Surrogate-model predictions

zinc-blende GaSb, nearest-neighbor pair of Te replacing a Sb atom and S at a Sb site; surrogate HSE06; defect-pair binding energy for S_Sb(+1) + Te_Sb(+1) → S_Sb–Te_Sb(+2): -0.09 eV
bixbyite In2O3, first-neighbour pair formed by Sr at a site normally held by In and the Li_In substitutional defect; estimated HSE06; complex binding energy with E_F at mid-gap: 0.57 eV
monoclinic Ga2O3, C on Ga's site next to Re on Ga's site; ML-predicted HSE06; binding energy evaluated at the conduction band's bottom: 0.64 eV
ZrSiO4 in I41/amd, first-neighbour pair formed by Lu at a site normally held by Zr and substitutional Ge on the Si site; ML-predicted HSE06; equilibrium binding energy at mid-gap: 0.02 eV
β-Si3N4 in P63/m, Sn_Si substitutional defect immediately neighbouring a single Te atom replacing N; surrogate HSE06; pair binding energy at total charge -1: 2.19 eV
hafnon (HfSiO4), P on Hf's site next to Zr on Hf's site; ML-estimated HSE06; reaction energy gain for P_Hf(-3) + Zr_Hf(-1) → P_Hf–Zr_Hf(-4): -0.4 eV
zinc-blende AlAs, first-neighbour pair formed by the K_i defect and a single Ag atom replacing Al; estimated HSE06; charge-neutral pair binding energy: 2.2 eV
cubic GaAs, substitutional Ta on the Ga site in the first coordination shell of the Mo-on-Ga substitution; estimated HSE06; complex binding energy for total charge +2: 0.04 eV